Surrogate-model predictions

When a complex of Nb replacing Zr and K in an interstitial position in monoclinic zirconium(IV) oxide is calculated with ML-predicted HSE06 hybrid DFT, the binding energy (positive if they attract) (between neutral defects) is 1.19 eV. When W on Mo's site next to Zn on Mo's site in 2H-MoS2 (P63/mmc) is calculated with ML-HSE06 hybrid DFT, the binding energy (positive if they attract) (W_Mo(0) + Zn_Mo(0) → W_Mo–Zn_Mo(0)) is -0.02 eV. We ran ML-estimated HSE06 hybrid DFT on Al on Si's site next to interstitial K in Si2N2O (Cmc21) and found that its binding energy (positive if they attract) (Al_Si(0) + K_i(+1) → Al_Si–K_i(+1)) is 0.47 eV. We ran ML-HSE06 hybrid DFT on Sc on Ga's site next to Sn on Ga's site in zinc-blende GaAs (F-43m) and found that its binding energy (positive if they attract) (between neutral defects) is 0 eV. We ran ML-estimated HSE06 hybrid DFT on interstitial S (S_{i}) diffusion in silicon(IV) oxide (P3221) (α-quartz, q=+2) and found that its migration barrier is 0.99 eV. We ran ML-estimated HSE06 hybrid DFT on a complex of B replacing In and Ni in an interstitial position in bixbyite diindium trioxide (Ia-3) (remark: shallow levels aren't counted) and found that its transition level above valence band (+2/+1) is 2.13 eV. We ran ML-estimated r2SCAN meta-GGA on B-vacancy-assisted migration of B-site Ni in boron monoarsenide (F-43m) (zinc-blende, q=0) and found that its migration barrier is 3.47 eV. We ran ML-estimated r2SCAN meta-GGA on Al migration by the interstitial mechanism in SiGe (F-43m) (ordered zinc-blende, charge +3) and found that its migration barrier is 0.85 eV. When a complex of In on a lattice site and vanadium on a lattice site in diamond cubic elemental silicon is calculated with ML-predicted HSE06 hybrid DFT, the binding energy (positive if they attract) (In_Si(-1) + vanadium_Si(+1) → In_Si–vanadium_Si(0)) is 1.03 eV. We ran estimated HSE06 hybrid DFT on Cu on W's site next to interstitial O in 2H-WS2 (P63/mmc) and found that its binding energy (positive if they attract) (between neutral defects) is 0.55 eV. When a complex of Nb replacing Ga and P replacing N in hexagonal gallium mononitride is calculated with ML-predicted HSE06 hybrid DFT, the binding energy (positive if they attract) (Nb_Ga(+1) + P_N(0) → Nb_Ga–P_N(+1)) is 0.24 eV. When interstitial P (P_{i}) diffusion in beryllium monoxide (P63mc) (wurtzite, q=-1) is calculated with ML-r2SCAN meta-GGA, the migration barrier is 1.52 eV. We ran ML-predicted HSE06 hybrid DFT on a complex of Mg replacing Zr and Fe in an interstitial position in hafnium zirconate (Pc) (ordered alloy) (remark: shallow levels aren't counted) and found that its transition level below conduction band (-1/-2) is 1.39 eV. We ran estimated HSE06 hybrid DFT on W migration by the interstitial mechanism in InGaAs2 (P-4m2) (ordered zinc-blende, charge +1) and found that its migration barrier is 0.9 eV. We ran surrogate HSE06 hybrid DFT on a complex of a Hf-site vacancy and Co in an interstitial position in monoclinic hafnium(IV) oxide and found that its binding energy (positive if they attract) (Fermi level at the conduction band's bottom) is 1.23 eV. When As-vacancy-assisted migration of As-site N in aluminium arsenide (F-43m) (zinc-blende, q=+3) is calculated with ML-HSE06 hybrid DFT, the migration barrier is 2.37 eV. We ran ML-predicted HSE06 hybrid DFT on a complex of Al on a lattice site and F on a lattice site in diamond (carbon) (remark: shallow levels aren't counted) and found that its transition level above valence band (+2/+1) is 0.34 eV. We ran estimated HSE06 hybrid DFT on Al on Si's site next to Be on C's site in 4H-SiC (P63mc) and found that its binding energy (positive if they attract) (between neutral defects) is 1.34 eV. When a complex of C replacing Al and Mg replacing Al in w-aluminium nitride is calculated with ML-estimated HSE06 hybrid DFT, the binding energy (positive if they attract) (C_Al(+1) + Mg_Al(-1) → C_Al–Mg_Al(0)) is 0.82 eV. We ran ML-predicted HSE06 hybrid DFT on a complex of a Mg-site vacancy and K in an interstitial position in B1 magnesium monoxide (remark: shallow levels aren't counted) and found that its transition level above valence band (0/-1) is 0.76 eV. When a complex of C replacing Si and Li in an interstitial position in beta-trisilicon tetranitride is calculated with surrogate HSE06 hybrid DFT, the binding energy (positive if they attract) (C_Si(-2) + Li_i(+1) → C_Si–Li_i(-1)) is 3.06 eV. When a complex of Al replacing Si and Ta replacing Hf in hafnon (hafnium(IV) silicate) is calculated with estimated HSE06 hybrid DFT (remark: shallow levels aren't counted), the transition level below conduction band (+1/0) is 6.93 eV. We ran ML-HSE06 hybrid DFT on a complex of Mg replacing La and Ti replacing Al in rhombohedral lanthanum aluminium oxide (remark: shallow levels aren't counted) and found that its transition level above valence band (+2/+1) is 0.17 eV. When Ru-vacancy-assisted migration of Ru-site Al in elemental ruthenium (P63/mmc) (hcp) is calculated with ML-predicted r2SCAN meta-GGA, the migration barrier is 2.1 eV. When interstitial Sn (Sn_{i}) diffusion in aluminum(III) oxide (C2/m) (θ-phase, q=+2) is calculated with surrogate r2SCAN meta-GGA, the migration barrier is 1.3 eV. When N-vacancy-assisted migration of N-site Ni in tantalum(III) nitride (P-6m2) (WC-type) is calculated with ML-predicted r2SCAN meta-GGA, the migration barrier is 4.32 eV. We ran estimated HSE06 hybrid DFT on a complex of Mg replacing Ti and P replacing Ti in anatase (titanium(IV) oxide) and found that its binding energy (positive if they attract) (Fermi level at the conduction band's bottom) is 0.42 eV. When Se-vacancy-assisted migration of Se-site S in zinc monoselenide (F-43m) (zinc-blende, q=-2) is calculated with estimated r2SCAN meta-GGA, the migration barrier is 2.44 eV. When a complex of an O-site vacancy and Na in an interstitial position in tetragonal germanium(IV) oxide is calculated with ML-estimated HSE06 hybrid DFT, the binding energy (positive if they attract) (v_O(0) + Na_i(+1) → v_O–Na_i(+1)) is 0.69 eV. We ran ML-predicted HSE06 hybrid DFT on a complex of As replacing Ga and Ge replacing Ga in β-gallium sesquioxide (C2/m) and found that its binding energy (positive if they attract) (Fermi level at the host's own trapped hole's level) is -0.66 eV. We ran estimated r2SCAN meta-GGA on Se migration by the interstitial mechanism in BN (P63/mmc) (hexagonal, charge +2) and found that its migration barrier is 0.43 eV. When interstitial vanadium diffusion in scandium sesquioxide (Ia-3) (bixbyite, q=+5) is calculated with surrogate r2SCAN meta-GGA, the migration barrier is 1.96 eV.